These calculated values have been blurred a little, so none is exact

compound & symmetry & system & theory & remark & result \\
\hline
alpha-Al2O3 & R-3c & La substituting for Al next to the Hf_Al substitutional defect & approximate HSE06 & - & transition level above valence band (0/-1) 6.73 eV \\
β-Si3N4 & - & 1NN complex of substitutional Si on the N site with a single B atom replacing Si & approximate HSE06 & B_Si–Si_N can rearrange into a lower defect & ε(+2/+1) above the valence band maximum 1.86 eV \\
molybdenite (MoS2) & P63/mmc & substitutional Se on the S site adjacent to the W_Mo substitutional defect & approximate HSE06 & - & binding energy (positive if they attract) (Fermi level at mid-gap) -0.14 eV \\
hexagonal La2O3 & P-3m1 & nearest-neighbor pair of a vacant O site and F at an O site & approximate HSE06 & - & energy of the -2/-3 transition above the valence band top 5.2 eV \\